A fitted model's guesses for real and hypothetical materials (not first-principles results):

ML-r2SCAN gives the strontium iridium silicide SrIrSi (P63/mmc) a formation energy of -0.8 eV/atom.
ML-r2SCAN on a learned potential's paths predicts that B migration by the vacancy mechanism in CaB2O4 (P63) (charge: 2, path: the easiest) has a migration barrier of 1.9 eV.
ML-r2SCAN gives BaUO3 (Pnma) an estimated band gap of 0.5 eV.
ML-r2SCAN gives the magnesium protactinium manganese sulfide Mg4Pa2MnS10 (C2/c) (remark: without LO-TO splitting) a highest zone-center phonon frequency of 379 cm-1.
ML-r2SCAN predicts that Fr2LiAlH6 (P1) has a hole mass of 1.7 m_e.
ML-r2SCAN with hybrid band edges predicts that a-Ba0.9Ga0.1O1.05 on top of 4H-SiC (remark: a learned potential made the glass; this method failed a lab check) has an electron barrier of -0.4 eV.
ML-r2SCAN predicts that the potassium yttrium zinc germanide K2Y2ZnGe2 (Pbam) has an estimated band gap of 0.0 eV.
an ML model of a dielectric-dependent hybrid + spin-orbit coupling gives the KNbO3–SrZr0.25Sn0.75O3 heterointerface grown on La0.5Bi0.5ScO3(001) (remark: this method failed a lab check) a hole barrier from the first layer into the second of 0.7 eV.
ML-r2SCAN predicts that MgGeAsP (I212121) (temp. 300 K) has an isotopically pure lattice thermal conductivity of 15 W/(m K).
ML-DD-RSH-CAM gives the oxygen self-interstitial in tantalum oxide Ta2O5 (C2/c) (remark: further charges may be stable) a transition level above valence band (+1/0) of 2.4 eV.
ML-r2SCAN+rVV10 gives the iron niobium selenide FeNb2Se6 (C2/m) a bulk modulus of 38 GPa.
ML-r2SCAN+rVV10 with HSE06 band edges gives Cmc21 Ag2GeS3(110) covered by P4/nmm LaOBr(001), lattice match 2 a valence offset (film less substrate) of -1.7 eV.
ML-r2SCAN predicts that the hafnium molybdenum antimonide HfMoSb (Pnma) has a mean linear thermal expansion at 300 K of 8 ppm/K.
ML-HSE06 predicts that a-Si32.9Ti3.2O47.3N16.6 (remark: a learned potential made the glass) has an estimated gap with tail states of 3.3 eV.
ML-r2SCAN gives a TeOs3Pt7(10-14) slab (P-3m1) a work function of 5.1 eV.
ML-r2SCAN+rVV10 gives Cu(001) on ZrO2(001) (tetragonal zirconia structure) (remark: this method failed a lab check) a work of separation of 1.0 J/m².